Neural-network predictions (not simulated directly).

1. orthorhombic CsTlF<sub>4</sub> (Pbcm), substitutional lead on the thallium site: an ML model of the study of a defect (r2SCAN, against HSE06's band edges, with one trapped carrier's self-interaction removed) (remark: further charges may be stable) defect formation energy (DFE) with E<sub>F</sub> at the center of the band gap, under defect-favoring growth conditions -0.71 eV
2. InAs/In<sub>0.0625</sub>Ga<sub>0.9375</sub>As<sub>0.875</sub>P<sub>0.125</sub> interface grown on InP(001): ML-HSE06 + SOC (remark: this method failed a lab check) barrier height for holes going from the first layer to the second layer 0.02 eV
3. amorphous As<sub>23</sub>Se<sub>14</sub>Si<sub>28</sub>Te<sub>35</sub>: ML-r2SCAN+rVV10 (remark: a learned potential made the glass) E 20.1 GPa
4. triclinic Zr<sub>3</sub>Te<sub>8</sub>O<sub>22</sub> (P-1), absolute temperature 300 K: ML-DFT-r2SCAN lattice thermal conductivity κ<sub>l</sub> in the absence of isotopic disorder 1.38 W/m·K
5. triclinic Zr<sub>7</sub>GeTe<sub>4</sub>N<sub>8</sub> (P-1): ML-DFT-r2SCAN direction-averaged coefficient of linear thermal expansion (CLTE) at 300 K 8.3 10⁻⁶/K
6. monoclinic Te<sub>4</sub>S<sub>2</sub>O<sub>13</sub>(100) slab (Pm), from the bulk band edges: ML-DFT-HSE06 ionization energy 8.04 eV
7. cubic Cd<sub>3</sub>Al<sub>2</sub>Cr<sub>3</sub>O<sub>12</sub> (Ia-3d): ML-r2SCANh formation energy per atom -2.18 eV/atom
8. monoclinic Rb<sub>2</sub>Cu<sub>2</sub>Si<sub>8</sub>O<sub>19</sub> (P2<sub>1</sub>/m), copper on the rubidium site, growth conditions giving the lowest defect formation energy: ML-r2SCAN with HSE06 band edges (remark: further charges may be stable) energy of defect formation with the Fermi level at the gap centre 1.48 eV
9. amorphous SiO<sub>2</sub>/HfO<sub>2</sub> interface modified by an oxide layer of 75 at.% B and 25 at.% Ca on a cation basis: ML-DFT-r2SCAN (remark: a learned potential made the glass; this method failed a lab check; the HfO2 is largely crystalline) gate threshold voltage shift -0.463 V
10. Sr2ZnS3 (Pnma): ML-DFT-r2SCAN effective mass of a hole (m*<sub>h</sub>) 1.28 m_e
11. La2Au3Zn6 (P-62m): ML-DFT-r2SCAN formation energy per atom -0.49 eV/atom
12. orthorhombic Li<sub>2</sub>CoSiO<sub>4</sub> (Pbcm): ML-r2SCAN+U and HSE06 ε(0) 6.9